- LaTi4InRu2O14 in P2_1/c: ML-GW (G0W0 from r2SCAN) estimated band gap Eg 1.09 eV